Estimated by a model fitted to DFT

## polar orthorhombic HfO2, Cu_i defect next to one Fe atom in an interstitial position
ML-HSE06 results
neutral-state association energy: 0.52 eV

## α-Al2O3, C on Al's site next to Li on Al's site
ML-HSE06 results
binding energy of the -1 complex: 1.63 eV

## zinc-blende SiGe, Re on Ge's site next to interstitial F, an ordered alloy
estimated HSE06 results
defect-pair binding energy for Re_Ge(+1) + F_i(+1) → Re_Ge–F_i(+2): 0.83 eV

## hexagonal La2O3, Ca_La-Li_La pair
ML-predicted HSE06 results
binding energy (positive if they attract) (Ca_La(-1) + Li_La(-2) → Ca_La–Li_La(-3)): -0.09 eV

## wurtzite AlN, Na interstitial next to Fe at a site normally held by Al
surrogate HSE06 results
binding energy (attraction positive) for Fe_Al(-1) + Na_i(+1) → Fe_Al–Na_i(0): 1.03 eV

## c-silicon, substitutional vanadium complexed with nitrogen in an interstitial position
estimated HSE06 hybrid DFT results
binding energy (positive if they attract) (vanadium_Si(+1) + N_i(0) → vanadium_Si–N_i(+1)): 0.99 eV

## crystalline InGaZnO4, with Ga and Zn ordered in rows, first-neighbour pair formed by the O_i defect and In on the Ga sublattice
ML-HSE06 results
binding energy in the neutral charge state: -0.13 eV

## wurtzite GaN, vacancy of Ga next to interstitial N
ML-HSE06 results
binding energy (positive if they attract) (Fermi level at mid-gap): 4.23 eV

## litharge-type SnO, Lu_Sn substitution paired with an extra, interstitial C atom
ML-HSE06 results
complex binding energy with E_F at the valence band's top: 0.87 eV

## wurtzite BeO (P63mc), B_Be-Mg_Be complex
estimated HSE06 results
defect-pair binding energy for B_Be(-3) + Mg_Be(0) → B_Be–Mg_Be(-3): 0.98 eV

## HfZrO4 (Pc), Ag at a Hf site paired with Sr on the Hf site, an ordered alloy
ML-predicted HSE06 results
binding energy for E_F pinned at the conduction band's bottom: -0.68 eV

## 4H-SiC, nearest-neighbor pair of Zn at a Si site and Al replacing a Si atom
ML-estimated HSE06 results
binding energy (Fermi level at the valence band's top): 0.23 eV

## α-quartz GeO2 (P3121), nickel at a germanium site paired with titanium replacing a germanium atom
estimated HSE06 results
binding energy for all-neutral constituents: 0.21 eV

## α-quartz SiO2, interstitial H directly beside a vacant Si site
surrogate HSE06 results
complex binding energy, v_Si(-1) + H_i(+1) → v_Si–H_i(0): 3.61 eV

## beta-Ga2O3 (C2/m), Ti-on-Ga substitution immediately neighbouring one As atom in place of a host O atom
ML-HSE06 results
binding energy (positive if they attract) (As_O(-1) + Ti_Ga(0) → As_O–Ti_Ga(-1)): -0.02 eV

## C (Fd-3m), vanadium (V, which isn't a vacancy) on C's site next to interstitial Na
estimated HSE06 hybrid DFT results
binding energy (positive = bound) for neutral pair from neutral constituents: 3.33 eV

## HfSiO4 (I41/amd), lanthanum in place of one hafnium atom paired with a scandium atom occupying a silicon site
ML-estimated HSE06 results
binding energy with the Fermi level at the conduction band's bottom: -0.36 eV

## 2H-MoS2 (P63/mmc), Ca on Mo's site next to Si on Mo's site
ML-estimated HSE06 results
energy released by the reaction Ca_Mo(0) + Si_Mo(0) → Ca_Mo–Si_Mo(0): 1.16 eV

## c-In2O3, S on O's site next to Zn on In's site
ML-predicted HSE06 results
fixed-charge binding energy (q = +3): 2.93 eV

## germanium, Sn_Ge-Zn_Ge complex
ML-estimated HSE06 results
binding energy of the neutral pair: 0.1 eV

## CuAu-type InGaAs2, I_As-Li_In pair, an ordered alloy
surrogate HSE06 results
neutral complex dissociation energy: 2.61 eV

## cubic Y2O3 (Ia-3), nearest-neighbour pair of O at an interstitial site and substitutional Te on the O site
estimated HSE06 results
complex binding energy, Te_O(+3) + O_i(+1) → Te_O–O_i(+4): 2.36 eV

## monoclinic ZrO2, Ag_Zr-C_O complex
surrogate HSE06 results
binding energy of the complex formed via Ag_Zr(-1) + C_O(+6) → Ag_Zr–C_O(+5): 2.71 eV

## rhombohedral LaAlO3, N on the O sublattice immediately neighbouring Sn substituting for Al
ML-estimated HSE06 results
neutral binding energy: 3.54 eV

## zinc-blende GaAs (F-43m), Cu interstitial beside substitutional Zn on the Ga sublattice
ML-HSE06 results
defect-pair binding energy for Zn_Ga(-1) + Cu_i(+1) → Zn_Ga–Cu_i(0): 0.51 eV